Estimated by a model fitted to DFT

Q: What does surrogate DFT-HSE06 give for nickel interstitial migration in Si (space group #227) (diamond-cubic, +2 charge state)?
A: The migration barrier is 0.62 eV.

Task: estimate the ML-DFT-HSE06 result for Ba on Hf's site next to interstitial K in monoclinic HfO2 (space group P21/c).
Answer: pairing energy for Ba$_\text{Hf}^{2-}$ + K$_\text{i}^{+}$ -> (Ba$_\text{Hf}$–K$_\text{i}$)$^{-}$ (positive = bound) 0.78 eV